formula & theory & remark & mass per unit volume [g/cm3] \\
\hline
a-Sn–Ga–Al–In–O (17.2 at.% Sn, 14.3 at.% Ga, 3.3 at.% Al, 1.8 at.% In and 63.4 at.% O) & ML-r²SCAN+rVV10 & a learned potential made the glass & 5.96 \\
a-GeAsTeS (atomic ratio Ge:As:Te:S = 24:9:25:42) & ML-r²SCAN+rVV10 & a learned potential made the glass & 3.86 \\
a-InAsTe (atomic ratio In:As:Te = 6:55:39) & ML-r²SCAN+rVV10 & a learned potential made the glass & 5.34 \\
a-LaGeAs (atomic ratio La:Ge:As = 49:8:43) & ML-r²SCAN+rVV10 & a learned potential made the glass & 6.15 \\
amorphous Zn68Si32 oxide & ML-r²SCAN+rVV10 & a learned potential made the glass & 4.29 \\
amorphous Si57La24Hf19 oxide & ML-r²SCAN+rVV10 & a learned potential made the glass & 4.65 \\
a-Si–Hf–O–N (23.5 at.% Si, 17 at.% Hf, 16 at.% O and 43.4 at.% N) & ML-r²SCAN+rVV10 & a learned potential made the glass & 6.18 \\
amorphous Si81Sr19 oxynitride with 35% N & ML-r²SCAN+rVV10 & a learned potential made the glass & 3.03 \\
a-Si$_{26}$Hf$_{7.3}$O$_{66.7}$ & ML-r²SCAN+rVV10 & a learned potential made the glass & 3.51 \\
a-Hf–Zr–Si–Ta–O (15.3 at.% Hf, 6.5 at.% Zr, 5.9 at.% Si, 4.9 at.% Ta and 67.5 at.% O) & ML-r²SCAN+rVV10 & a learned potential made the glass & 7.11 \\
a-Si–P–Zn–Y–O (17.5 at.% Si, 9.1 at.% P, 3.7 at.% Zn, 3.4 at.% Y and 66.4 at.% O) & ML-r²SCAN+rVV10 & a learned potential made the glass & 2.79 \\
a-La–Hf–Si–O–N (17.6 at.% La, 13.4 at.% Hf, 7.3 at.% Si, 50 at.% O and 11.7 at.% N) & ML-r²SCAN+rVV10 & a learned potential made the glass & 6.81 \\
amorphous Ge18In9Hf62S11 & ML-r²SCAN+rVV10 & a learned potential made the glass & 11.70 \\
amorphous Sn85Zn15 oxide & ML-r²SCAN+rVV10 & a learned potential made the glass & 6.49 \\
amorphous Sb45Ge13S42 & ML-r²SCAN+rVV10 & a learned potential made the glass & 4.54 \\
a-Si–Ca–Zr–O–N (28.9 at.% Si, 5.9 at.% Ca, 2.2 at.% Zr, 52.2 at.% O and 10.7 at.% N) & ML-r²SCAN+rVV10 & a learned potential made the glass & 2.74 \\
amorphous W59Ni29B12 & ML-DFT (r2SCAN) & a learned potential made the glass & 15.83 \\
a-Zr–Al–Y–O (17.9 at.% Zr, 14.9 at.% Al, 3.6 at.% Y and 63.6 at.% O) & ML-r²SCAN+rVV10 & a learned potential made the glass & 4.67 \\
ZrNiMo metallic glass (atomic ratio Zr:Ni:Mo = 54:38:8) & ML-DFT (r2SCAN) & a learned potential made the glass & 7.52 \\
a-Zr–Hf–Si–Sr–O–N (17.3 at.% Zr, 8.8 at.% Hf, 6.9 at.% Si, 5.4 at.% Sr, 41.9 at.% O and 19.7 at.% N) & ML-r²SCAN+rVV10 & a learned potential made the glass & 5.88 \\
a-WBN (atomic ratio W:B:N = 47:10:43) & ML-DFT (r2SCAN) & a learned potential made the glass & 13.32 \\
a-TiWN (atomic ratio Ti:W:N = 64:5:31) & ML-DFT (r2SCAN) & a learned potential made the glass & 5.65 \\
amorphous Al58Co19B15Si8 & ML-DFT (r2SCAN) & a learned potential made the glass & 4.08 \\
FeGaTa metallic glass (atomic ratio Fe:Ga:Ta = 64:22:14) & ML-DFT (r2SCAN) & a learned potential made the glass & 9.55 \\
amorphous Ga12Ag4S84 & ML-r²SCAN+rVV10 & a learned potential made the glass & 2.63 \\
a-Mg–Si–Ti–O (31 at.% Mg, 10 at.% Si, 2.6 at.% Ti and 56.3 at.% O) & ML-r²SCAN+rVV10 & a learned potential made the glass & 2.97 \\
a-ZrTeS (atomic ratio Zr:Te:S = 20:44:36) & ML-r²SCAN+rVV10 & a learned potential made the glass & 4.72 \\
a-Si–Ta–Hf–O (18.9 at.% Si, 11.3 at.% Ta, 1.3 at.% Hf and 68.6 at.% O) & ML-r²SCAN+rVV10 & a learned potential made the glass & 4.40 \\
a-Ge–B–O (27.9 at.% Ge, 6.5 at.% B and 65.6 at.% O) & ML-r²SCAN+rVV10 & a learned potential made the glass & 3.37 \\
amorphous Ca44Si36Al20 oxide & ML-r²SCAN+rVV10 & a learned potential made the glass & 2.82 \\
a-Si–Mg–O–N (25 at.% Si, 16.6 at.% Mg, 42 at.% O and 16.4 at.% N) & ML-r²SCAN+rVV10 & a learned potential made the glass & 2.82 \\
a-Al–Hf–Si–La–O–N (15.2 at.% Al, 12.3 at.% Hf, 9.4 at.% Si, 4.1 at.% La, 31.8 at.% O and 27.1 at.% N) & ML-r²SCAN+rVV10 & a learned potential made the glass & 5.78 \\